A fitted model's guesses for real and hypothetical materials

Within ML-DFT-r2SCAN, Pd12Cu6Ga (space group R-3) is found to have a bulk elastic modulus of 174 GPa.
Within ML-r²SCAN with HSE06 band edges, the Mg2Er/c-BN (001) contact (remark: this method failed a lab check; 4f levels left out) is found to have an n-type barrier height of 3.2 eV.
Within ML-HSE06 with spin–orbit coupling, In0.1875Ga0.8125As0.25Sb0.75/In0.25Ga0.75Sb on GaSb(001) (remark: this method failed a lab check) is found to have an E_v(first layer) - E_v(second layer) of -0.2 eV.
Within ML-r²SCAN+rVV10 with HSE06 band edges, I41/amd Sn(101) on P2/c MgWO4(010) (remark: this method failed a lab check) is found to have an n-type barrier height of 0.8 eV.
zirconium monosilicide (210) with a CuAu (101) overlayer was studied in ML-r²SCAN+rVV10 (remark: this method failed a lab check), where its work of separation equals 2.7 J m-2.
the junction between Y0.5Bi0.5ScO3 and Ba0.5Ca0.5HfO3, coherently strained to (001)-oriented LaScO3 was studied in an ML model of a dielectric-dependent hybrid with spin–orbit coupling (remark: this method failed a lab check), where its E_v(first layer) - E_v(second layer) equals 1.4 eV.
Within ML-DD-RSH-CAM, Se on the Dy site (Se_{Dy}) in RbDySe2 (space group R-3m) (remark: further charges may be stable; 4f levels left out) is found to have a transition level ε(−/0) measured from the VBM of 1.6 eV.
Within an ML model of a learned potential, amorphous Si86Y7Ti7 oxynitride with 35% N is found to have a density of 2.8 g/cm³.